NiAg<sub>2</sub>SiTe<sub>4</sub> (space group I-4) by ML-r2SCAN+rVV10 => κ<sub>L</sub> (avg., isotopically pure, 300 K, r2SCAN-BTE) 0.79 W/m-K
titanium trialuminide (001)/Bi<sub>2</sub>Al<sub>4</sub>O<sub>9</sub>(001) interface by ML-r2SCAN+rVV10 with HSE06 band edges (remark: this method failed a lab check) => electron Schottky barrier 1.34 eV
TiSc<sub>2</sub>O<sub>5</sub> (space group Cmcm), (011)-oriented surface, from the bulk band edges by ML-HSE => VBM depth below vacuum 7.42 eV
CrAg<sub>6</sub>F<sub>12</sub> (space group R-3) by ML-HSE => predicted band gap 0.00 eV
CaMgH<sub>4</sub> (space group R-3m) by ML-r²SCAN => shear elastic modulus 35.4 GPa
Bi<sub>2</sub>PbPoTe<sub>2</sub> (space group Pnma), (100)-oriented surface by ML-r2SCAN+rVV10 => VBM depth below vacuum 4.65 eV
AlGaSb<sub>2</sub> (space group P-4m2), aluminum diffusing interstitially, ion charge: 3, path: the easiest by ML-r2SCAN+rVV10 on a learned potential's paths => migration energy barrier 0.66 eV
SnZn<sub>2</sub>La<sub>8</sub> (space group C2/m) by ML-r²SCAN => bulk modulus 34.8 GPa
Ga<sub>3</sub>Al<sub>2</sub>As<sub>5</sub> (space group F-43m), (110)-oriented surface by ML-RPBE => C adsorption energy (RPBE) 3.99 eV
Th<sub>3</sub>Ce<sub>5</sub>N<sub>8</sub> (space group R-3m) by ML-r²SCAN => shear elastic modulus 86 GPa
Ba<sub>9</sub>Sr<sub>3</sub>AlTe<sub>2</sub>Pd<sub>11</sub> (space group P4/mmm) by ML-r²SCAN => predicted band gap 0.00 eV
LaTe on β-Ga2O3(-201) by ML-r2SCAN with HSE06 band edges (remark: this method failed a lab check) => electron Schottky barrier -0.17 eV
NiAl(110) on B-ended ReB2(0001) (rhenium diboride structure) by ML-r2SCAN+rVV10 (remark: this method failed a lab check) => work of separation 2.69 J m⁻²
BiCaRbCl<sub>6</sub> (space group P-31c), (11-21)-oriented surface, from the bulk band edges by ML-r2SCAN+rVV10 => VBM depth below vacuum 7.34 eV
HgY<sub>6</sub>S<sub>5</sub> (space group C2/m) by ML-r²SCAN => ρ(300 K) 39.8 uOhm cm
gallium trichloride (GaCl<sub>3</sub>) (space group P6<sub>3</sub>/m) by ML-r²SCAN => high-frequency dielectric constant ε<sub>∞</sub> (r2SCAN) 2.80